crystal & theory & density ρ [g/cm3] \\
\hline
amorphous Si72La28 oxynitride with 32% N & an ML model of a learned potential & 3.88 \\
amorphous arsenic-antimony (33 at.% As and 67 at.% Sb) & an ML model of a learned potential & 5.72 \\
amorphous silicon-arsenic-tellurium-selenium (12 at.% Si, 22 at.% As, 54 at.% Te and 12 at.% Se) & an ML model of a learned potential & 4.81 \\
a-Y$_{20.1}$Si$_{10.6}$Al$_{7.2}$O$_{62.1}$ & an ML model of a learned potential & 4.09 \\
amorphous gallium-arsenic-antimony-tellurium-selenium (7 at.% Ga, 12 at.% As, 25 at.% Sb, 48 at.% Te and 8 at.% Se) & an ML model of a learned potential & 5.67 \\
a-Si$_{18.8}$Mg$_{18.8}$Y$_{2.4}$O$_{60}$ & an ML model of a learned potential & 2.82 \\
amorphous arsenic-selenium-sulfur (15 at.% As, 42 at.% Se and 43 at.% S) & an ML model of a learned potential & 3.26 \\
amorphous germanium-arsenic-tellurium (26 at.% Ge, 22 at.% As and 52 at.% Te) & an ML model of a learned potential & 5.18 \\
amorphous germanium-arsenic-antimony-tellurium-selenium (12 at.% Ge, 31 at.% As, 24 at.% Sb, 7 at.% Te and 26 at.% Se) & an ML model of a learned potential & 5.09 \\
a-Si$_{16.9}$La$_{15.8}$Ti$_{3.2}$O$_{64}$ & an ML model of a learned potential & 4.38 \\
amorphous gallium-arsenic-tellurium-selenium (18 at.% Ga, 33 at.% As, 38 at.% Te and 11 at.% Se) & an ML model of a learned potential & 5.06 \\
amorphous As5Sb6Te89 & an ML model of a learned potential & 5.92 \\
amorphous silicon-arsenic-antimony-tellurium-selenium (9 at.% Si, 22 at.% As, 22 at.% Sb, 28 at.% Te and 19 at.% Se) & an ML model of a learned potential & 5.00 \\
amorphous S63Y37 oxynitride with 16% N & an ML model of a learned potential & 3.86 \\
a-Si$_{21.5}$Sc$_{8.5}$Mg$_{7.1}$O$_{62.9}$ & an ML model of a learned potential & 2.69 \\
amorphous La52S48 oxynitride with 21% N & an ML model of a learned potential & 4.96 \\
amorphous gallium-germanium-antimony-tellurium (17 at.% Ga, 30 at.% Ge, 20 at.% Sb and 33 at.% Te) & an ML model of a learned potential & 5.40 \\
a-Si$_{19.5}$Ti$_{9.9}$La$_{4.8}$O$_{65.9}$ & an ML model of a learned potential & 3.26 \\
amorphous silicon-arsenic-selenium (29 at.% Si, 38 at.% As and 33 at.% Se) & an ML model of a learned potential & 3.63 \\
amorphous Ta45Si42Al13 oxide & an ML model of a learned potential & 4.39 \\
amorphous germanium-arsenic-tellurium-selenium (32 at.% Ge, 23 at.% As, 37 at.% Te and 8 at.% Se) & an ML model of a learned potential & 5.05 \\
amorphous gallium-germanium-antimony-selenium (14 at.% Ga, 16 at.% Ge, 10 at.% Sb and 60 at.% Se) & an ML model of a learned potential & 4.70 \\
amorphous gallium-silicon-tellurium-selenium (25 at.% Ga, 20 at.% Si, 47 at.% Te and 8 at.% Se) & an ML model of a learned potential & 4.52 \\
amorphous As57Ta39La4 oxide & an ML model of a learned potential & 5.04 \\